Surrogate-model predictions

Within surrogate r2SCAN+rVV10, a Cu(100)/HfO2(001) (Pbca) junction (remark: this method failed a lab check: work of separation) is found to have a W_sep of 1.3 J m-2. Within surrogate r2SCAN+rVV10, an Ir(100)/Nb3B4(001) junction is found to have a W_sep of 5.8 J m-2. I-42d CdSnAs2(100) on I4/m Ba2CaWO6(110) was studied in surrogate r2SCAN+rVV10, where its W_sep equals 0.6 J m-2. Within surrogate r2SCAN+rVV10, an In(101)/FeNi3(111) junction is found to have a W_sep of 2.5 J m-2.